| Crystal | Symmetry | Functional | Elastic constant (C33) [GPa] |
|---|---|---|---|
| BaSrCo15Si5 | P-1 | ML-r2SCAN meta-GGA | 201 |
| MnAl$_2$ZrO$_6$ | R3 | ML-r²SCAN+U | 295 |
| SrZnNi(PO$_4$)$_2$ | P$\bar{1}$ | ML-r²SCAN+U | 154 |
| GaTi$_2$VO$_6$ | C222 | ML-r²SCAN+U | 298 |
| Ni$_2$Ga$_9$ | Pc | ML-r2SCAN meta-GGA | 154 |
| VCu$_5$ | Cmmm | ML-r2SCAN meta-GGA | 201 |
| Zn$_3$In$_2$Se$_6$ | R3 | ML-r²SCAN+rVV10 and r²SCAN | 82 |
| LaCu$_5$Si | P2$_1$/m | ML-r2SCAN meta-GGA | 169 |
| KTl$_2$BSe$_3$ | P2$_1$/m | ML-r²SCAN+rVV10 | 30 |
| AgYZrS$_4$ | Imma | ML-r2SCAN meta-GGA | 91 |
| ReZrO$_4$ | Cmmm | ML-r²SCAN+U | 458 |
| La5Zn2Sn | I4/mcm | ML-r2SCAN meta-GGA | 53 |
| Ag$_5$O$_2$F$_8$ | P2$_1$ | ML-r²SCAN+U | 74 |
| La$_3$Al$_3$GeSbTe | P$\bar{6}$2m | ML-r2SCAN meta-GGA | 107 |
| PtMg$_2$AgPd | I4mm | ML-r2SCAN meta-GGA | 140 |
| C12H10CoN8 | P-1 | ML-r²SCAN+rVV10 | 32 |
| Mg$_3$GeBi$_4$ | P6$_3$mc | ML-r²SCAN+rVV10 | 58 |
| BaCa$_2$Sb$_2$ | P$\bar{3}$m1 | ML-r²SCAN+rVV10 | 53 |
| Th$_2$B$_2$C$_3$ | C2/m | ML-r2SCAN meta-GGA | 284 |
| La2HfCoTcSnO10 | P21 | ML-r2SCAN meta-GGA | 235 |
| ZrAs$_8$O$_{18}$ | C2/c | ML-r2SCAN meta-GGA | 90 |
| Pt$_3$Zn$_2$In | P4/mmm | ML-r2SCAN meta-GGA | 225 |
| TmMg$_2$O$_4$ | C2/m | ML-r²SCAN+U | 207 |
| Ni$_9$O$_2$(PO$_4$)$_4$(OH)$_2$ | P$\bar{1}$ | ML-r2SCAN meta-GGA | 215 |